Ti₂Ta₃Ir(102) surface in P1̄ / ML-DFT-r2SCAN / work function 4.08 eV
Mg₂Zr₈TiAg₆Sn₂ in P4mm / ML-DFT-r2SCAN / phonon-limited resistivity at 300 K 49 μΩ cm
ZnS(001) contacted by AuZn / ML-r²SCAN with HSE06 band edges (remark: this method failed a lab check) / electron barrier 1.53 eV
CaCu₂GeS₄(101) surface in I4̄2m / ML-r²SCAN+rVV10 / surface energy 0.63 J/m2
V4Ca5 in I4/mmm, (211) surface / an ML model of the study of adsorption in HSE06+D4 (starting from r²SCAN's structures) / adsorption energy of O by HSE06+D4 -3.23 eV
SrPdSb in P2₁3 / ML-DFT-HSE06 / predicted band gap 0.00 eV
Sr(O₂)Cl₂ in C2/m / ML-r²SCAN+rVV10 / mean electron effective mass 16.1 m_e
FeS in Fmmm / ML-DFT-HSE06 / electronic permittivity 7.67